Approximate values: calculated results with some random noise added.

Next is an InSb<sub>0.25</sub>As<sub>0.75</sub>/gallium antimonide heterostructure grown on GaSb(001), where approximate HSE06 + SOC puts the CBO (GaSb relative to InAs<sub>0.75</sub>Sb<sub>0.25</sub>) at about 0.68 eV.
With exchange and correlation described by approximate dielectric-dependent hybrid + SOC, the CBO (SrHfO<sub>3</sub> relative to LaIn<sub>0.5</sub>Y<sub>0.5</sub>O<sub>3</sub>) for a LaY<sub>0.5</sub>In<sub>0.5</sub>O<sub>3</sub>/strontium hafnate heterostructure grown on SrHfO<sub>3</sub>(001) (remark: this method failed a lab check: barrier for electrons) is about -0.2 eV.
Evaluating the CBO (Al<sub>0.625</sub>Ga<sub>0.375</sub>As<sub>0.9375</sub>Sb<sub>0.0625</sub> relative to In<sub>0.125</sub>Al<sub>0.875</sub>As) for In0.125Al0.875As/Al0.625Ga0.375As0.9375Sb0.0625 on GaAs(001) with approximate HSE06 + SOC gives 0.2 eV.
Our approximate HSE06 + SOC estimate of the CBO (Al<sub>0.25</sub>Ga<sub>0.75</sub>P<sub>0.6875</sub>Sb<sub>0.3125</sub> relative to Al<sub>0.75</sub>Ga<sub>0.25</sub>As) for a Ga<sub>0.25</sub>Al<sub>0.75</sub>As/Al<sub>0.25</sub>Ga<sub>0.75</sub>P<sub>0.6875</sub>Sb<sub>0.3125</sub> heterostructure grown on GaAs(001) is about -0.2 eV.
When a Ga<sub>0.0625</sub>Al<sub>0.9375</sub>N/Ga<sub>0.9375</sub>In<sub>0.0625</sub>N heterostructure grown on GaN(0001) is treated with approximate HSE06 + SOC, the CBO (In<sub>0.0625</sub>Ga<sub>0.9375</sub>N relative to Al<sub>0.9375</sub>Ga<sub>0.0625</sub>N) is about -1.5 eV.
